Estimates, from a fitted model

# ML-estimated energy gap [eV]; ML-estimated tensile modulus [GPa]; ML-estimated bulk modulus [GPa]; ML-estimated formation enthalpy [eV per atom]
Nd3AgGeO7 3.83 139 128 -2.91
HfS1.64Te0.36 1.14 60 37.6 -1.64
Hf2Tb0.06Nd1.94O7 (#227) 5.01 232 174 -3.85
Zn3Sn2Te2 0.69 54 41.3 -0.26
Na2ReF9 3.61 24.7 19.6 -2.47
Rb4HfSe4 2.84 17.0 16.6 -1.50
K2Zn2N0.1S2.9O12 6.13 55 37.5 -1.83
Ag2InGaO4 2.25 108 149 -1.36
K3Zn6As5 1.14 62 38.7 -0.49
Na3TeClO4 3.99 48.7 38.1 -1.79
Bi2SBr2O11 3.92 48.7 42.0 -0.67
Ag1.97Al2Cu0.03S3Se (#5) 3.06 56 66 -0.87
ZnIn2Se2.83O1.17 1.91 54 44.4 -0.98
ZnHfP2 1.08 136 96 -0.91
Cs9Ga6HgI29 1.98 14.2 10.6 -1.09
Ba0.8Fe0.2H2C2O5 3.39 41.0 36.3 -1.63
Li0.96Na0.04TaO3 4.54 210 139 -2.93
V6Ni3PdBr2O24 1.64 84 65 -1.64
Sr0.74Y0.26B6 0.84 271 162 -0.43
Zn3B4Pb2S11 2.63 51 39.6 -0.66
RbYbTe3Zn 1.35 29.9 22.1 -1.18
CaZnS0.98N0.02O 3.95 91 78 -2.14
Cs3NiPbBr6Cl3 1.91 16.6 13.7 -1.41
BaTl2Te2 1.29 34.4 24.5 -0.93
Ge0.5Mn0.5Sb4Te7 0.35 47.8 35.2 -0.18
CH5N2SnBr2.7I0.3 2.35 14.1 10.4 -0.40
GaAs0.98N0.02 1.27 112 75 -0.40
Ho4AlAsS9 2.26 86 69 -1.79
KPb0.92Ge0.08Br3 2.66 18.6 15.7 -1.36
Na8La3Ta3Co2O18 2.71 129 103 -2.67
Zr0.24Ge0.76O 2.20 98 62 -1.97
K3YbAl2GeSe8 1.91 32.2 22.9 -1.30